Estimates, from a fitted model

ML-estimated fundamental band gap [electron-volts]
Se₀.₈Nb₀.₂: 0.82
monoclinic Cu₂Ta₄S₁₁ (C2/c): 0.90
cubic Cs₂I₂SeCl₄ (Fm3̄m): 2.01
Ho2S0.75Se2.25: 2.15
In₂FeS₃.₇₈Se₀.₂₂: 1.38
MgInTe: 1.36
Pr₃SBr₃O₆: 4.86
HoCsSe₂: 3.05
Er(AlS₂)₃: 3.05
In₀.₈₇Ga₀.₁₃As: 0.49
K₂NaBAs₂: 1.89
CsTaMoO₆: 3.25
MnCu₂O₃: 1.08
O₃N₁.₉₈Nb₀.₀₂: 2.65
Sr₂GdY₅Al₂O₁₄: 5.98
AsSeCl: 2.19
BaCdBiF: 0.64
RbSe₂.₇AsS₀.₃: 1.76
Sn₀.₉Cu₀.₁O₂: 3.48
Cu₂S₀.₈₅Se₀.₁₅: 1.71
Cd₀.₉Ca₀.₁O: 2.69
tetragonal CdBi₂Se₄ (I4̄): 0.62
Ce(InO₂)₃: 2.56
Gd₆BaMo₅Br₆O₂₂: 3.02